Learned estimates of DFT results for possibly hypothetical materials

Task: estimate the ML-r²SCAN result for SrVO₃F(210) (P2₁/m) (from the bulk band edges).
Answer: ionization potential (IP) 7.21 eV

Q: What does ML-r²SCAN give for Ba₃Ni₅In₂O₁₁(100) (F4̄3m) (from the bulk band edges)?
A: The ionization potential (IP) is 3.66 eV.

Q: What does ML-r2SCAN+U give for the (11-20) surface of Li4FeSi2O7 (R3c) (from the bulk band edges)?
A: The ionization potential (IP) is 4.43 eV.

Task: estimate the ML-HSE06 result for BaKTeF(100) (P4/nmm) (from the bulk band edges).
Answer: ionization potential (IP) 4.23 eV

Task: estimate the ML-HSE06 result for the (010) surface of C30H22F10N2O4 (P-1) (from the bulk band edges).
Answer: ionization potential (IP) 6.14 eV

Task: estimate the ML-r²SCAN result for MgZn₂O₃(010) (Cc) (from the bulk band edges).
Answer: ionization potential (IP) 6.03 eV

Q: What does ML-HSE06 give for Cs₄TeI₂(201) (Cmmm) (from the bulk band edges)?
A: The ionization potential (IP) is 3.54 eV.

Task: estimate the ML-r2SCAN+rVV10 result for C₉H₁₅NO₈(104) (P2₁) (from the bulk band edges).
Answer: ionization potential (IP) 6.29 eV